Formula; Symmetry; Theory; Interband ε2 (1.25 eV)
Zn₂NiTi₅; I4/mmm; ML-DFT-r2SCAN; 32.3
Pt₂Pd₁₂Ga₄Al₅; Pbcm; ML-DFT-r2SCAN; 32.6
SnZn₄; C2/m; ML-DFT-r2SCAN; 53.6
Ga₃VZr₃C₄; P6₃/mmc; ML-DFT-r2SCAN; 25.5
LaY8InGaCo3; P1; ML-DFT-r2SCAN; 29.4
AgTi₂N; P6₃/mmc; ML-DFT-r2SCAN; 33.1
Sc₄Pd₂CaSr; Amm2; ML-DFT-r2SCAN; 23.2
Ru₂Ni₃; P3̄m1; ML-DFT-r2SCAN; 62